According to ML-HSE06 + SOC, In0.4375Al0.1875Ga0.375As0.5Sb0.5/InAs0.375P0.625 (substrate: GaSb(001)) (remark: this method failed a lab check) has a valence-band edge of the first layer above that of the second layer of 0.40 eV. At the ML-HSE06 + SOC level, Al0.75Ga0.25Sb/In0.25Al0.75P (substrate: InP(110)) (remark: this method failed a lab check) shows a valence-band edge of the first layer above that of the second layer of 1.20 eV. According to ML-HSE06 + SOC, In0.8125Al0.1875As/Al0.375Ga0.625As0.375Sb0.625 (substrate: In0.36Ga0.64As(001)) (remark: this method failed a lab check) has a valence-band edge of the first layer above that of the second layer of -0.42 eV. At the ML-HSE06 + SOC level, GaAs0.5P0.5/AlAs0.0625P0.9375 on Al0.0625Ga0.9375As(001) (remark: this method failed a lab check) shows a valence-band edge of the first layer above that of the second layer of 0.73 eV. At the ML-HSE06 + SOC level, Zn0.6875Cd0.3125Se/Hg0.6875Zn0.3125S0.75Se0.25 (substrate: Ge(110)) (remark: this method failed a lab check) shows a valence-band edge of the first layer above that of the second layer of -0.06 eV. According to ML-HSE06 + SOC, Al0.375Ga0.625Sb/AlSb (substrate: In0.25Al0.75Sb(001)) (remark: this method failed a lab check) has a valence-band edge of the first layer above that of the second layer of 0.32 eV. According to ML-HSE06 + SOC, In0.75Al0.1875Ga0.0625As/InAs0.3125P0.6875 on GaSb(001) (remark: this method failed a lab check) has a valence-band edge of the first layer above that of the second layer of 0.13 eV. At the ML-HSE06 + SOC level, In0.0625Ga0.9375As0.625P0.375/Al0.25Ga0.75As0.875P0.125 (substrate: InAs0.0625P0.9375(001)) (remark: this method failed a lab check) shows a valence-band edge of the first layer above that of the second layer of 0.07 eV. At the ML-HSE06 + SOC level, CdSe0.875Te0.125/ZnTe on GaSb(001) (remark: this method failed a lab check) shows a valence-band edge of the first layer above that of the second layer of -0.59 eV. At the ML-HSE06 + SOC level, In0.1875Al0.625Ga0.1875Sb/InAs0.375P0.625 on InP(001) (remark: this method failed a lab check) shows a valence-band edge of the first layer above that of the second layer of 0.89 eV. According to ML-HSE06 + SOC, Zn0.75Cd0.25Se0.625Te0.375/Hg0.375Zn0.625Se0.4375Te0.5625 (substrate: CdS0.5625Te0.4375(001)) (remark: this method failed a lab check) has a valence-band edge of the first layer above that of the second layer of -0.19 eV. According to ML-HSE06 + SOC, In0.125Ga0.875As/In0.5Al0.5P (substrate: GaAs(110)) (remark: this method failed a lab check) has a valence-band edge of the first layer above that of the second layer of 0.82 eV.